Surrogate-model predictions

## LaSn₃(100) (Pm3̄m)/Nb₃Si(100) (P4₂/n)
ML-estimated r2SCAN+rVV10 results
W_sep: 2.47 J/m²

## P6/mmm TaB2(10-12) on Pmn21 Cu2HgSiS4(010)
ML-estimated r2SCAN+rVV10 results
remark: this method failed a lab check: work of separation
W_sep: 2.27 J/m²

## VB(010) (Cmcm)/NaInSe₂(011̄2) (R3̄m)
ML-estimated r2SCAN+rVV10 results
remark: this method failed a lab check: work of separation
W_sep: 2.15 J/m²

## Ni₃Si(111) (Pm3̄m)/MgB₂(101̄1) (P6/mmm)
ML-estimated r2SCAN+rVV10 results
W_sep: 3.61 J/m²

## LaCuO₃(101̄4) (R3̄c)/LaRhO₃(001) (Pnma)
ML-estimated r2SCAN+rVV10 results
remark: this method failed a lab check: work of separation
W_sep: 3.15 J/m²

## GeSb₂Te₄(0001) (R3̄m)/PrCuS₂(001) (P2₁/c)
ML-estimated r2SCAN+rVV10 results
W_sep: 0.3 J/m²

## Pnma NiGe(101) on P4/nmm LaOF(101)
ML-estimated r2SCAN+rVV10 results
remark: this method failed a lab check: work of separation
W_sep: 1.03 J/m²

## ScB₂(0001) (P6/mmm)/ScAs(100) (Fm3̄m)
ML-estimated r2SCAN+rVV10 results
W_sep: 2.43 J/m²

## RhTe(101̄1) (P6₃/mmc)/RuB₂(110) (Pmmn)
ML-estimated r2SCAN+rVV10 results
W_sep: 2.8 J/m²

## RbYS₂(0001) (R3̄m)/CrN(100) (Fm3̄m)
ML-estimated r2SCAN+rVV10 results
W_sep: 0.33 J/m²

## Cmcm CaAg(111) on Fd-3m Pd13Te3(111)
ML-estimated r2SCAN+rVV10 results
W_sep: 2.89 J/m²

## VTc(100) (Pm3̄m)/PbS(110) (Fm3̄m)
ML-estimated r2SCAN+rVV10 results
remark: this method failed a lab check: work of separation
W_sep: 2.78 J/m²